According to ML-DFT (r2SCAN), Ge0.45S0.45Se0.1 glass (remark: a learned potential made the glass) has a low-frequency dielectric constant of 15.1.

According to ML-r2SCAN+rVV10 with HSE06 band edges, monolayer PdS2 contacted by Tl(10-10) (remark: this method failed a lab check) has an n-type SBH of 0.43 eV.